# Surrogate-model predictions for real and hypothetical materials (not calculations)

We ran ML-r2SCAN+rVV10 on Sr5BaS6 in C2/m and found that its estimated band-gap energy is 2.78 eV.